Estimated by a model fitted to DFT

With surrogate HSE06, we obtain for one Sc atom in place of a host Mo atom next to one Li atom in an interstitial position in bulk 2H-MoS2 a binding energy (positive if they attract) (between neutral defects) of 1.95 eV.

With estimated HSE06, we obtain for Mn on Zr's site next to P on O's site in monoclinic ZrO2 in P21/c a pair binding energy at total charge +1 of 2.39 eV.

With estimated HSE06, we obtain for the Ta_Hf-Be_i pair in polar orthorhombic HfO2 a neutral binding energy of 0.54 eV.

With ML-estimated HSE06, we obtain for Sb occupying one C site as a nearest neighbour of Sn at a site normally held by C in C in Fd-3m a binding energy of the neutral pair of -3.4 eV.

With ML-estimated HSE06, we obtain for C on O's site next to interstitial O in rutile GeO2 in P42/mnm a charge-neutral pair binding energy of 2.08 eV.

Calculations on mobile interstitial Sb in the +1 charge state in YF3 in Pnma (orthorhombic) with surrogate r2SCAN yield an energy barrier for diffusion (excluding formation) of 0.96 eV.

With estimated HSE06, we obtain for a complex of Se replacing an O atom and a Sn atom occupying an Al site in α-Al2O3 (remark: shallow levels aren't counted) a transition level above valence band (+1/-1) of 5.71 eV.

Calculations on Sb migration by the interstitial mechanism in ZnS in F-43m (zinc-blende, charge +2) with ML-r2SCAN yield a migration barrier of 0.99 eV.

Calculations on interstitial N in charge state +5 in SnO2 in P42/mnm (rutile) with estimated r2SCAN yield a kinetic barrier to long-range diffusion of 0.97 eV.

With ML-HSE06, we obtain for Mn migration by the interstitial mechanism in LaAlO3 in R-3c (rhombohedral, charge +3) a long-range migration barrier of 1.55 eV.

Calculations on Ba occupying one Sr site as a nearest neighbour of one F atom in place of a host O atom in tetragonal SrTiO3 with ML-HSE06 yield a binding energy with the Fermi level at the host's own trapped hole's level of -0.19 eV.

With surrogate HSE, we obtain for a F dopant on an O site paired with an interstitial vanadium atom in wurtzite zinc(II) oxide a binding energy (positive if they attract) (F_O(+1) + vanadium_i(+1) → F_O–vanadium_i(+2)) of -0.55 eV.

Calculations on substitutional Y on the C site and a single C atom replacing Si on neighbouring sites in 3C-SiC with estimated HSE06 yield a binding energy with the Fermi level at the valence band's top of 2.47 eV.

Calculations on C on O's site next to F on O's site in rock-salt MgO with surrogate HSE06 (remark: shallow levels aren't counted) yield a depth of the +7/+5 level below the CBM of 6.04 eV.

With estimated HSE06, we obtain for a complex of the Ni interstitial and the P-on-Si substitution at nearest-neighbour separation in zircon, ZrSiO4 a stabilization energy of the pair in P_Si(+1) + Ni_i(+1) → P_Si–Ni_i(+2) of -0.26 eV.

Calculations on substitutional Sr on the Ga sublattice beside C at an O site in β-Ga2O3 in C2/m with ML-predicted HSE06 (remark: shallow levels aren't counted) yield a thermodynamic charge transition level (+1/0) from the valence band of 2.94 eV.

Calculations on the +3 state of mobile interstitial Lu in TiO2 in I41/amd (anatase) with ML-r2SCAN yield a kinetic barrier to long-range diffusion of 1.54 eV.

With surrogate HSE06, we obtain for a Fe atom at an interstitial site next to a H atom at an interstitial site in tetragonal SnO a pair binding energy (Fe_i(+2) + H_i(+1) → Fe_i–H_i(+3)) of -0.19 eV.

Calculations on migration of interstitial silicon in InGaZnO4 in P2/m (ordered crystalline, charge 0) with ML-estimated r2SCAN yield a migration barrier of 0.85 eV.

With ML-estimated HSE06, we obtain for Ba on Y's site next to interstitial N in bixbyite Y2O3 a binding energy for Ba_Y(-1) + N_i(-3) → Ba_Y–N_i(-4) of -0.55 eV.

Calculations on the 1NN complex of interstitial Ni with S substituting for N in wurtzite GaN with ML-HSE06 yield a Fermi-level-dependent binding energy at the valence band's top of -1.23 eV.

With ML-HSE06, we obtain for Ga on N's site next to interstitial O in hexagonal BN (remark: shallow levels aren't counted) a +2/+1 charge-state transition energy above the VBM of 0.67 eV.

Calculations on As on Si's site next to interstitial Li in α-quartz SiO2 in P3221 with ML-estimated HSE06 yield a Fermi-level-dependent binding energy at the conduction band's bottom of 0.74 eV.

With ML-HSE06, we obtain for the N_S substitutional defect as a nearest neighbour of a single Sc atom replacing W in 2H-WS2 in P63/mmc (remark: shallow levels aren't counted) a transition level for -1/-2 relative to the VBM of 0.75 eV.

Calculations on Sr on Al moving with a neighbouring V_Al carrying total charge -4 in wurtzite AlN with surrogate HSE06 yield a migration energy of 3.01 eV.

With ML-predicted HSE06, we obtain for C substituting for O immediately neighbouring substitutional Ga on the Hf site in HfSiO4 in I41/amd a binding energy in the neutral charge state of 3.77 eV.

With ML-HSE06, we obtain for a complex of Ge occupying one Si site and Re at a site normally held by Si at nearest-neighbour separation in diamond cubic Si (remark: shallow levels aren't counted) a +3/+2 level relative to the VBM of 0.23 eV.

Calculations on a complex of substitutional C on the Ga sublattice and Ge at a Ga site in In0.5Ga0.5As, with In and Ga in alternate (001) planes (the real alloy is mostly random) with ML-HSE06 (remark: shallow levels aren't counted) yield a ε(+2/+1) referenced to the valence band edge of 0.62 eV.

Calculations on diffusing Mn interstitials in charge state +1 in LiTaO3 (rhombohedral) with surrogate r2SCAN yield a rate-limiting migration barrier of 1.17 eV.

With ML-predicted HSE06, we obtain for the La_Ga-Ti_Ga pair in zinc-blende GaAs a binding energy (attraction positive) for La_Ga(0) + Ti_Ga(+1) → La_Ga–Ti_Ga(+1) of 0.15 eV.

With ML-estimated r2SCAN, we obtain for Zn-site Mn with an adjacent Zn vacancy carrying total charge 0 in ZnTe in F-43m (zinc-blende) a migration barrier of 1.43 eV.

With ML-estimated HSE06, we obtain for a complex of Si substituting for O and a single Na atom replacing Be at nearest-neighbour separation in wurtzite BeO a binding energy (positive if they attract) (Na_Be(-1) + Si_O(0) → Na_Be–Si_O(-1)) of 1.15 eV.